Values estimated by a neural network for known or invented materials (not calculations)

crystal	space group	method	interband ε2 (5 eV)
orthorhombic Ca9Sb4As8Rh12	Pmmm	ML-r²SCAN	6.7
orthorhombic PdRhCuSn	Pmmm	ML-r²SCAN	7.2
FeCu2Zn5	I4/mmm	ML-r²SCAN	7.2
orthorhombic MgCu2B4Pd7Rh10	Immm	ML-r²SCAN	6.2
BaSr2Al2Sb4	C2/m	ML-r2SCAN+rVV10	9
Sr2InZrO6	P4/mmm	ML-r²SCAN	0.9
orthorhombic Ba4ZnSiO	Cmcm	ML-r²SCAN	3.9
orthorhombic Ga2Si3Ag15Pt10	Cmcm	ML-r²SCAN	5.7
orthorhombic Sr2CuPt2	Immm	ML-r²SCAN	5.6
monoclinic Sc4Al3Zn2In3	C2/m	ML-r²SCAN	10
monoclinic TiPd2Au2	P21/m	ML-r²SCAN	6.1
orthorhombic Pd3Ir2Ag9	Immm	ML-r²SCAN	4.6
CaYPt2In4	Amm2	ML-r²SCAN	6.4
tetragonal Ca2Ga4InSi3	P-4m2	ML-r²SCAN	5.9
cubic La6Sn23C	Fm-3m	ML-r²SCAN	5.8
tetragonal Fe2MnPrIr2Al2	P-4m2	ML-r²SCAN	8.1
Ca2NbGa4Ag12Sn12	P3m1	ML-r²SCAN	4.3
Zr2CrSi6	C222	ML-r²SCAN	18
tetragonal PdCu4	P42/m	ML-r²SCAN	5.6
rhombohedral Sc4BSe3	R-3m	ML-r²SCAN	7.8
tetragonal Ba12Sr5As3Ir3	P4/mbm	ML-r²SCAN	3.4
orthorhombic UCoSi	Pnma	ML-r²SCAN	11
YCu2Sb2O4Te2	I4/mmm	ML-r2SCAN+rVV10	7.3
hexagonal Zr9V9Cr3P6C2	P-62m	ML-r²SCAN	10